Calculated results with some random noise added

Formula  Case  Method  Transition level above valence band (0/-1) [eV]
ferroelectric orthorhombic HfO2  1NN complex of the Zr-on-Hf substitution with substitutional Al on the Hf site  approximate HSE06  0.98